Estimated by a model fitted to DFT

estimated HSE06 predicts that Na on Zn's site next to Sn on Zn's site in zinc-blende ZnS has a defect-pair binding energy for Na_Zn(-1) + Sn_Zn(0) → Na_Zn–Sn_Zn(-1) of 0.17 eV.

estimated HSE06 predicts that a nearest-neighbor pair of an O interstitial and Cl replacing a C atom in 3C-SiC has a binding energy of the pair in charge state +3 of 0.08 eV.

ML-predicted HSE06 gives the Be_Zr-Ga_Hf complex in Hf0.5Zr0.5O2 in hafnia's polar orthorhombic form, with Hf and Zr in alternate (001) planes a binding energy associated with Be_Zr(+1) + Ga_Hf(0) → Be_Zr–Ga_Hf(+1) of 1.21 eV.

surrogate HSE06 gives the nearest-neighbour pair of Hf on the Ga sublattice and one Li atom in an interstitial position in β-Ga2O3 (C2/m) a complex binding energy, Hf_Ga(+1) + Li_i(+1) → Hf_Ga–Li_i(+2) of -0.39 eV.

ML-HSE06 gives a complex of zirconium in place of one gallium atom and interstitial manganese in zinc-blende GaAs a binding energy (Fermi level at mid-gap) of 0.04 eV.

estimated HSE06 gives interstitial F next to interstitial H in cubic BAs (F-43m) a binding energy for F_i(-1) + H_i(+1) → F_i–H_i(0) of 1.5 eV.

ML-HSE06 predicts that a nearest-neighbor pair of a Si atom at an interstitial site and a Cr interstitial in silicon has a binding energy associated with Cr_i(+1) + Si_i(-1) → Cr_i–Si_i(0) of 2.24 eV.

ML-predicted HSE06 predicts that a single Be interstitial immediately neighbouring the S-on-N substitution in wurtzite GaN has a fixed-charge binding energy for S_N(+1) + Be_i(+2) → S_N–Be_i(+3) of -1.13 eV.